Estimates for ideal, clean interfaces

When hexagonal YSi2 (10-11) on RbDyO2 (0001) is calculated with estimated r²SCAN+rVV10 (remark: this method failed a lab check: work of separation), the work of separation per unit area is 0.3 J/m2.
When Fm-3m CaF2(111) on P-3m1 La2O3(01-11) is calculated with estimated r²SCAN+rVV10, the work of separation per unit area is 1.1 J/m2.
When HfW2 (100) on YB2 (11-20) is calculated with estimated r²SCAN+rVV10, the work of separation per unit area is 3.9 J/m2.
We ran estimated r²SCAN+rVV10 on Mo3Si (100) on PdHg (101) and found that its work of separation per unit area is 2.8 J/m2.
When Im-3m Cr(100) on Fddd SrN6(011) is calculated with estimated r²SCAN+rVV10 (remark: this method failed a lab check: work of separation), the work of separation per unit area is 1.6 J/m2.
When Fm-3m Ag(111) on I-42d CuGaTe2(110) is calculated with estimated r²SCAN+rVV10 (remark: this method failed a lab check: work of separation), the work of separation per unit area is 1 J/m2.
When hexagonal C (0001) on Cu3Al (001) is calculated with estimated r²SCAN+rVV10, the work of separation per unit area is 0.4 J/m2.
When TaS3 (10-2) on TiP2S6 (110) is calculated with estimated r²SCAN+rVV10 (remark: this method failed a lab check: work of separation), the work of separation per unit area is 0.3 J/m2.
We ran estimated r²SCAN+rVV10 on TiRu (110) on Cs2O (0001) (remark: this method failed a lab check: work of separation) and found that its work of separation per unit area is 0.7 J/m2.
When CrO2 (110) on MoP (10-11) is calculated with estimated r²SCAN+rVV10, the work of separation per unit area is 2.4 J/m2.
We ran estimated r²SCAN+rVV10 on P6/mmm LaGa2(10-11) on P63mc PbI2(0001) [4H polytype] (remark: this method failed a lab check: work of separation) and found that its work of separation per unit area is 0.4 J/m2.
When P6/mmm ThIr5(0001) on Fm-3m Au(100) is calculated with estimated r²SCAN+rVV10, the work of separation per unit area is 3.4 J/m2.